Machine-learning estimates, not calculations

| Formula | Space group | Case | Theory | Remark | Result |
|---|---|---|---|---|---|
| hexagonal BN | - | nearest-neighbour pair of Br at a site normally held by N and a single F interstitial | ML-estimated HSE06 | - | E_B (neutral) 4.39 eV |
| zinc-blende GaAs | - | substitutional sodium on the gallium sublattice next to a Se_As substitution | surrogate HSE06 | - | stabilization energy of the pair in Na_Ga(-1) + Se_As(+1) → Na_Ga–Se_As(0) 0.88 eV |
| GeO2 | - | W_int with charge +1, rutile | ML-estimated r2SCAN | - | activation energy for migration 1.35 eV |
| 4H-SiC | - | Si on C's site next to a vacancy of Si | ML-predicted HSE06 | shallow levels aren't counted | -1/-2 thermodynamic level (from VBM) 2.34 eV |
| β-Ga2O3 | C2/m | nearest-neighbour pair of the W_Ga substitutional defect and a single N atom replacing O | ML-predicted HSE06 | - | stabilization energy of the pair in N_O(+1) + W_Ga(+3) → N_O–W_Ga(+4) -0.8 eV |
| bixbyite In2O3 | Ia-3 | Ca atom occupying an In site next to Nb substituting for In | estimated HSE06 | shallow levels aren't counted | ε(+2/+1) referenced to the valence band edge 0.04 eV |
| A-type La2O3 | - | pair made of the vanadium interstitial and the Cl interstitial | ML-estimated HSE06 | shallow levels aren't counted | (4+/2+) thermodynamic transition level above the valence band edge 2.14 eV |
| SiO2 | - | P_O + V_O complex, q = -1, α-quartz | surrogate HSE06 | - | migration energy 4.98 eV |
| polar orthorhombic HfO2 | Pca21 | Y at a site normally held by Hf adjacent to Lu occupying one Hf site | ML-HSE06 | - | binding energy (attraction positive) for Lu_Hf(0) + Y_Hf(+1) → Lu_Hf–Y_Hf(+1) 0.75 eV |
| alpha-aluminium oxide | - | oxygen interstitial adjacent to the vanadium interstitial | ML-predicted HSE | - | binding energy Eb (O_i²⁻ + vanadium_i¹⁺ -> (O_i–vanadium_i)¹⁻, > 0 is attractive) 1.71 eV |
| m-ZrO2 | - | complex of indium at a zirconium site and a nickel atom at an interstitial site | ML-estimated HSE06 | - | association energy for In_Zr(-1) + Ni_i(+2) → In_Zr–Ni_i(+1) 0.75 eV |
| rock-salt TiN | - | Ba_Ti with a neighbouring V_Ti | ML-r2SCAN | - | diffusion barrier 4.19 eV |